Predictions of a model fitted to DFT for materials that may not exist (not first-principles results).

Calculations on Ca4ZrAg5 (P4/mmm) with ML-DFT-r2SCAN yield an incompressibility of 49 GPa. With ML-DFT-PBEsol, we obtain for Mn14Cu4Pt5 (P-1) a bulk resistivity at room temperature of 63 uOhm cm. Calculations on CsSn4Se8 (R-3m) with ML-r2SCAN+rVV10 yield a shear modulus μ of 9 GPa. With ML-DFT-r2SCAN, we obtain for Au at infinite dilution in indium (Im-3m) a heat of solution ΔH_sol from the pure element of 0.0 eV. Calculations on a vacant Au site in AuIrSe2 (R-3m) (in the growth that favours it most) with ML-r2SCAN with HSE06 band edges (remark: further charges may be stable) yield a defect formation energy at mid-gap of 0.3 eV. Calculations on SrGdBiLuO6 (P1) (at 300 K) with ML-r2SCAN+U yield a κL (isotopically pure) of 2.4 W m-1 K-1. With ML-r2SCAN+rVV10, we obtain for C49 ZrSi2(021) on a tetragonal TlInSe2(100) substrate (remark: this method failed a lab check) a work of separation of 0.7 J/m2. Calculations on the (041) surface of Li2CuI3 (Cmc21) with ML-DFT-r2SCAN yield an ionisation energy of 5.5 eV. Calculations on NH4GeAs3O6 (R3) with ML-r2SCAN and PBEsol+U yield a total (electronic + ionic) dielectric constant of 7. With ML-r2SCAN+rVV10, we obtain for monolayer Sb2Te3 on Cu3Au(111) an ideal work of separation (unrelaxed) of 1.0 J/m2. With an ML model of a dielectric-dependent hybrid+SOC, we obtain for AgNbO3/LaScO3 on SrTiO3(001) (remark: this method failed a lab check) a conduction band step from the first layer to the second layer of 3.2 eV. Calculations on TaV3O6 (R3) with ML-r2SCAN+U+rVV10 yield an estimated energy gap of 0.7 eV. Calculations on MnFeH6 (C2/c) with ML-r2SCAN+U yield an incompressibility of 71 GPa. With ML-DFT-HSE06, we obtain for a Sr-on-Y antisite in CaFe2O4-type strontium yttrium oxide (remark: further charges may be stable) a donor level (+/0) above Ev of 0.3 eV. With ML-r2SCAN+rVV10, we obtain for the (10-2) surface of Cs4Rb2Si3Se12 (P21) an ionisation energy of 4.1 eV. Calculations on melt-quenched amorphous GeSbSe (atomic ratio Ge:Sb:Se = 3:42:55) with ML-r2SCAN+rVV10 (remark: a learned potential made the glass) yield a formation energy of -0.2 eV/atom. With ML-r2SCAN+rVV10, we obtain for melt-quenched amorphous Sn35.7O50.2N14.1 (remark: a learned potential made the glass) a Young's modulus E of 117 GPa. With ML-r2SCAN+rVV10, we obtain for a neutral vacant Sn site in CsAlSn4S10 (P-1) (Sn-rich) an E_form of 3.4 eV. With ML-r2SCAN+rVV10, we obtain for amorphous Ge46Si15Te39 (remark: a learned potential made the glass) a Young's modulus E of 40 GPa. With ML-DFT-r2SCAN, we obtain for Pr(HCO2)3 (R3m) a hole effective mass mh* of 2.4 mₑ. With ML-r2SCAN+rVV10 with HSE06 band edges, we obtain for the 1L-GaSe/ZrN(100) interface (remark: this method failed a lab check) a φBn of 0.5 eV. Calculations on amorphous H78Si11Zr11 oxide with ML-r2SCAN+rVV10 (remark: a learned potential made the glass) yield a formation energy of -2.1 eV/atom. With ML-DFT-r2SCAN, we obtain for Fe2VO2(PO4) (P21/c) an electron band mass of 13 mₑ. With ML-DFT-r2SCAN, we obtain for La2Eu2Si5RuO18 (P-1) an incompressibility of 110 GPa.